# Machine-learning estimates for known or invented materials (not calculations)

ML-r2SCAN meta-GGA gives a (100)-oriented surface of monoclinic Pd₃O₄ (space group C2/m) an electron work function of 5.96 eV.
ML-r2SCAN meta-GGA predicts that the (100) surface of Eu7Ni15Ge14W3 (space group P-4) has an electron work function of 3.88 eV.
ML-r2SCAN meta-GGA gives a (100)-oriented surface of tetragonal YScNi₂ (space group P4/mmm) an electron work function of 3.82 eV.
ML-r2SCAN meta-GGA predicts that a (011)-oriented surface of orthorhombic Ca₂MgCu₂Si₄Rh (space group Immm) has an electron work function of 3.20 eV.